{"formula": "In0.125Al0.875As0.0625P0.9375/GaP heterojunction on InP(110)", "xc": "ML-HSE06+SOC", "remark": "this method failed a lab check", "conduction band step from the first layer to the second layer [eV]": -0.19}
{"formula": "Ge0.9375Sn0.0625/Si0.5625Ge0.4375 on Si(001)", "xc": "ML-HSE06+SOC", "remark": "this method failed a lab check", "conduction band step from the first layer to the second layer [eV]": -0.19}
{"formula": "Si0.65625Ge0.34375/Si0.9375Sn0.0625 on Si0.5Ge0.5(001)", "xc": "ML-HSE06+SOC", "remark": "this method failed a lab check", "conduction band step from the first layer to the second layer [eV]": -0.16}
{"formula": "In0.375Al0.625As0.4375Sb0.5625/AlP heterojunction on InAs(110)", "xc": "ML-HSE06+SOC", "remark": "this method failed a lab check", "conduction band step from the first layer to the second layer [eV]": -0.66}